Crystal  Symmetry  Functional  Bulk/shear modulus ratio
Ca2NiIn9  P4/mmm  ML-DFT-r2SCAN  2.15